Properties predicted by machine learning for materials that may not exist (not simulated directly):

| Compound | Theory | Remark | Result |
|---|---|---|---|
| Pd(100) on B6O(01-12) | ML-r²SCAN+rVV10 with HSE06 band edges | this method failed a lab check | electron barrier 1.58 eV |
| amorphous Sb82Al18 oxynitride with 38% N | ML-r²SCAN+rVV10 | a learned potential made the glass | formation energy -1.24 eV/atom |